Surrogate-model predictions

monoclinic ZrO2, tellurium in place of one oxygen atom beside carbon replacing an oxygen atom by ML-estimated HSE06 (remark: shallow levels aren't counted) → ε(+2/0) measured down from the conduction band edge 2.36 eV
h-BN, Al occupying one B site immediately neighbouring the Sn_B substitutional defect by surrogate HSE06 (remark: shallow levels aren't counted) → -1/-2 transition level relative to the CBM (downward) 0.09 eV
bulk 2H-MoS2, Ti substituting for Mo as a nearest neighbour of the Nb_Mo substitutional defect by ML-predicted HSE06 (remark: shallow levels aren't counted) → E_C − ε(-2/-3) 0.3 eV
HfZrO4 (space group Pc), complex of a V_O vacancy and a Na atom at an interstitial site, an ordered alloy by estimated HSE06 (remark: shallow levels aren't counted) → distance of the +3/+1 level below the conduction band 2.06 eV
4H-SiC, complex of substitutional P on the C sublattice and a Mn interstitial by surrogate HSE06 (remark: shallow levels aren't counted) → distance of the +1/0 level below the conduction band 0.57 eV
monoclinic HfO2, P substituting for O and a single Hf vacancy on neighbouring sites by surrogate HSE06 (remark: shallow levels aren't counted) → -1/-3 level below the conduction band minimum 2.14 eV
silicon, extra F atom between lattice sites as a nearest neighbour of Cr occupying one Si site by ML-HSE06 (remark: shallow levels aren't counted) → transition level below conduction band (0/-1) 0.16 eV